# Learned estimates of DFT results for materials that may not exist (not simulated directly)

Within ML-r2SCAN, amorphous Si86Ta7Ti7 oxide (remark: a learned potential made the glass) is found to have a formation energy per atom of -2.94 eV atom⁻¹.
Within ML-r2SCAN, non-crystalline silicon scandium oxide (Si0.69Sc0.31O1.845) (remark: a learned potential made the glass) is found to have a formation energy per atom of -3.12 eV atom⁻¹.